Machine-learning estimates, not calculations

At the estimated r2SCAN+rVV10 level, P4/nmm PaAs2(001) on Fm-3m TbN(100) (remark: this method failed a lab check: work of separation) shows a work of separation W_sep of 1.13 J/m².

At the estimated r2SCAN+rVV10 level, Pm-3m HoHg (100) deposited on P6/mmm YGa2 (0001) shows a work of separation W_sep of 2.82 J/m².

At the estimated r2SCAN+rVV10 level, I4/mmm Na2HgO2(001) on R-3m KBiS2(11-20) shows a work of separation W_sep of 0.33 J/m².

According to estimated r2SCAN+rVV10, P4/mmm NbRu (111) deposited on Pm-3m FeNi3 (110) has a work of separation W_sep of 4.68 J/m².

According to estimated r2SCAN+rVV10, P63/mmc Zr3Al3C5 (0001) deposited on Pm-3m LuMg (111) has a work of separation W_sep of 2.43 J/m².

At the estimated r2SCAN+rVV10 level, P63/mmc PtSb (10-11) deposited on P63/mmc Zr (10-10) shows a work of separation W_sep of 3.85 J/m².

At the estimated r2SCAN+rVV10 level, CuAl2-type Ni2B (101) with an Ag (001) overlayer (remark: this method has passed no lab check, and failed one on pairs that react) shows a work of separation W_sep of 2.69 J/m².

At the estimated r2SCAN+rVV10 level, P-6m2 NbN (10-10) deposited on Pm-3m VRh3 (100) shows a work of separation W_sep of 3.82 J/m².

According to estimated r2SCAN+rVV10, P4/mmm MnIr (110) deposited on R-3c Ga2O3 (10-11) (remark: this method failed a lab check: work of separation) has a work of separation W_sep of 2.17 J/m².

At the estimated r2SCAN+rVV10 level, Pnma Nb2C (011) deposited on P4/mmm MnIr (112) shows a work of separation W_sep of 3.46 J/m².

At the estimated r2SCAN+rVV10 level, I4/mcm Mo5Ge3 (100) deposited on P63/mmc V2AlC (0001) shows a work of separation W_sep of 3.63 J/m².

At the estimated r2SCAN+rVV10 level, Fm-3m Pd(110) on Fd-3m YIr2(110) shows a work of separation W_sep of 4.79 J/m².

At the estimated r2SCAN+rVV10 level, P63/mmc Ti2AlN (0001) deposited on Fm-3m Be2C (111) (remark: this method failed a lab check: work of separation) shows a work of separation W_sep of 4.09 J/m².

According to estimated r2SCAN+rVV10, P42/mnm Ti2N(111) on P4/mbm Nb3Si2(110) has a work of separation W_sep of 4.05 J/m².

According to estimated r2SCAN+rVV10, Fm-3m DyH2 (111) deposited on R-3m Ti8C5 (01-12) has a work of separation W_sep of 2.09 J/m².

At the estimated r2SCAN+rVV10 level, P63/mmc ZrNi3 (10-10) deposited on I4/mmm Th2N2Te (102) (remark: this method failed a lab check: work of separation) shows a work of separation W_sep of 2.05 J/m².

According to estimated r2SCAN+rVV10, P63/mmc PtSn (10-10) deposited on Pm-3m ScF3 (110) (remark: this method failed a lab check: work of separation) has a work of separation W_sep of 0.37 J/m².

At the estimated r2SCAN+rVV10 level, Fm-3m Ag (110) deposited on Im-3m W (100) shows a work of separation W_sep of 3.13 J/m².

At the estimated r2SCAN+rVV10 level, P63/mmc Hf(10-10) on Pm-3m TbHg(110) shows a work of separation W_sep of 2.87 J/m².

According to estimated r2SCAN+rVV10, P-4m2 InGaAs2 (100) [zincblende (110)] deposited on I-42d CdSnP2 (101) has a work of separation W_sep of 0.96 J/m².

According to estimated r2SCAN+rVV10, I41/amd YSi2 (101) deposited on Im-3m Na (110) has a work of separation W_sep of 1.14 J/m².

According to estimated r2SCAN+rVV10, Fm-3m MgO (100) deposited on Pnma CaZrO3 (100) has a work of separation W_sep of 0.76 J/m².

According to estimated r2SCAN+rVV10, Pmmn Cu3Al (100) deposited on 4H SiC (10-10) (remark: this method failed a lab check: work of separation) has a work of separation W_sep of 2.76 J/m².

At the estimated r2SCAN+rVV10 level, I4/mmm Mn2Au (001) deposited on P63/mmc TaS2 (0001) shows a work of separation W_sep of 2.03 J/m².